Estimates, from a fitted model

# ML-estimated melting temperature T_m [K]
Sn₉Ru₈Er₂₆ = 1538
PtCaBr₄ = 748
TeSbBr₈ = 441
C₄H₄Rh = 550
Yb₀.₉₈Sm₀.₀₂Al₂ = 1573
I₂O₇ (C2/c) = 483
ZrFe = 1805
K₉SbSe₆ = 993
Pd3Cu2 = 1423
Na₂ZnGe₂O₆ = 1226
Zn₉Ru₈Er₂₆ = 1232
CoSn₂Hf₂O₇ = 1582
BiRe₂Na₂PO₁₂ = 1016
Gd2Pd (Pnma) = 1267
Nd26Rh8F9 = 1266
Zn₂Se = 1117